# Output of a DFT surrogate for materials that may not exist (not simulated directly)

According to ML-r²SCAN, TmRu4Zn4 [I41/acd] has an absorption of a small sphere in water (400 to 700 nm) of 12 μm²/μm³.
At the ML-r²SCAN level, Nb2PtAl3 [P63/mmc] shows an interband ε2 (1.25 eV) of 31.
According to ML-r²SCAN, AgNi5In2 [P1] has a Poisson ratio of 0.34.
According to ML-r²SCAN, TaC4Ga7 [P3m1] has a states at the Fermi level of 0.15 per eV per atom.
At the ML-r2SCAN shifted to the HSE06 gap level, LiIn2Cl6 [R3] shows an onset of direct absorption at 10 per μm of 3.0 eV.
According to ML-r2SCAN shifted to the HSE06 gap, Ta2Ru3Ge2 [R3m] has an efficiency of an ideal solar cell 0.5 μm thick by direct absorption of 13 %.
At the ML-r2SCAN+rVV10 shifted to the HSE06 gap level, C5H12FPO [P21/c] shows an onset of direct absorption at 1 per μm of 7.2 eV.
At the ML-r2SCAN+rVV10 level, NaHo2CuSe4 [Cmcm] shows a universal anisotropy index of 0.6.
At the ML-r2SCAN+rVV10 level, Fm-3m Rh2P(100) on Fd-3m Bi2Ru2O7(100) shows a contact potential of 0.2 eV.
At the ML-r²SCAN level, a neutral O vacancy in ZrSiO4 [F-43m] shows a change of the net moment by a vacancy of 0.00 μB.
According to ML-r2SCAN+rVV10 shifted to the HSE06 gap, YBTe3 [Ama2] has a refractive index at 589 nm (along c) of 3.3.
According to ML-r²SCAN, Mg8CuAg2In3 [P3m1] has an elastic constant (C13) of 26 GPa.